Approximate values: calculated results with some random noise added.

The approximate HSE06 with spin–orbit coupling Ev(AlAs0.875P0.125) - Ev(GaAs) for AlAs0.875P0.125/GaAs on AlAs(001) is -0.69 eV.
With the approximate HSE06 with spin–orbit coupling functional, the Ev(GaAs) - Ev(In0.5625Al0.4375P) for GaAs/InAlP (56.25% In) (substrate: GaAs(001)) works out to 0.64 eV.
The approximate dielectric-dependent hybrid with spin–orbit coupling Ev(β-AlGaO3) - Ev(β-Al0.5Ga1.5O3) for β-AlGaO3/β-Al0.5Ga1.5O3 on β-Ga2O3(001) (remark: this method failed a lab check: barrier for holes) is about -0.11 eV.
With the approximate HSE06 with spin–orbit coupling functional, the Ev(MgS0.875Te0.125) - Ev(ZnSe0.8125Te0.1875) for MgS0.875Te0.125/ZnSe0.8125Te0.1875 on ZnSe0.8125Te0.1875(110) works out to -0.94 eV.
The approximate HSE06 with spin–orbit coupling functional places the Ev(AlAs) - Ev(In0.375Al0.625P) for AlAs/InAlP (37.5% In) (substrate: AlAs0.8125P0.1875(001)) at about 0.31 eV.
The approximate HSE06 with spin–orbit coupling number for the Ev(In0.4375Al0.5625P) - Ev(Ge) of InAlP (43.75% In)/Ge (substrate: Ge(110)) is about -1.5 eV.
For GaSb/AlAs0.125P0.25Sb0.625 on GaSb(001), the approximate HSE06 with spin–orbit coupling Ev(GaSb) - Ev(AlAs0.125P0.25Sb0.625) is about 0.39 eV.
The Ev(Cd0.1875Mg0.8125Te) - Ev(MgTe) obtained with approximate HSE06 with spin–orbit coupling for CdMgTe (18.75% Cd)/MgTe (substrate: Hg0.6875Cd0.3125Te(001)) is 0.09 eV.
For AlGaSb (93.75% Al)/InAlAs (93.75% In) (substrate: Al0.375Ga0.625Sb(001)), the approximate HSE06 with spin–orbit coupling Ev(Al0.9375Ga0.0625Sb) - Ev(In0.9375Al0.0625As) is 0.26 eV.
Next is HgCdS (31.25% Hg)/HgZnSe (43.75% Hg) (substrate: InP(001)), where approximate HSE06 with spin–orbit coupling puts the Ev(Hg0.3125Cd0.6875S) - Ev(Hg0.4375Zn0.5625Se) at -0.57 eV.
Our approximate HSE06 with spin–orbit coupling estimate of the Ev(In0.625Ga0.375Sb) - Ev(AlSb) for InGaSb (62.5% In)/AlSb (substrate: In0.625Ga0.375Sb(001)) is about 0.46 eV.
We report the approximate HSE06 with spin–orbit coupling Ev(Zn0.625Cd0.375Se0.4375Te0.5625) - Ev(ZnTe) for Zn0.625Cd0.375Se0.4375Te0.5625/ZnTe (substrate: GaSb(001)) as -0.18 eV.
The Ev(MgSe0.75Te0.25) - Ev(ZnSe0.125Te0.875) obtained with approximate HSE06 with spin–orbit coupling for MgSeTe (25% Te)/ZnSeTe (87.5% Te) (substrate: InP(110)) is -1.2 eV.
What does approximate dielectric-dependent hybrid with spin–orbit coupling give for the Ev(KTa0.5Nb0.5O3) - Ev(BiAl0.5Y0.5O3) of KTa0.5Nb0.5O3/BiAl0.5Y0.5O3 (substrate: SrTiO3(001))? about -0.39 eV.
For the Ev(Si0.28125Ge0.71875) - Ev(Si0.5625Ge0.4375) of Si0.28125Ge0.71875/Si0.5625Ge0.4375 on Si(001), approximate HSE06 with spin–orbit coupling yields 0.33 eV.
The entry for GaAsP (62.5% P)/Al0.375Ga0.625As0.0625P0.9375 (substrate: GaP(001)) records the approximate HSE06 with spin–orbit coupling Ev(GaAs0.375P0.625) - Ev(Al0.375Ga0.625As0.0625P0.9375) as about 0.41 eV.
System: β-Al0.5In0.25Ga1.25O3/β-AlGaO3 (substrate: β-Ga2O3(001)) (remark: this method failed a lab check: barrier for holes); functional: approximate dielectric-dependent hybrid with spin–orbit coupling; Ev(β-Al0.5In0.25Ga1.25O3) - Ev(β-AlGaO3): about 0.08 eV.
